compound, space group, functional, predicted volume deformation potential of the minimum direct band gap [eV]
Ca2PtO3, No. 71, ML-r²SCAN, -1.3
C4H5AgN4S2, No. 2, ML-r2SCAN+rVV10, 1.0
CuZnF4, No. 65, ML-r²SCAN, 1.3
Ra2Ca2Sb2S, No. 139, ML-r2SCAN+rVV10, 2.0
Cr2Ga2Se3S, No. 5, ML-r²SCAN, 0.7
CdB6H6BrN4Cl, P-1, ML-r2SCAN+rVV10, -0.6
Ag5Os6Se4S20, Cccm, ML-r²SCAN, 0.4
IrP2O7, P-1, ML-r²SCAN, -0.3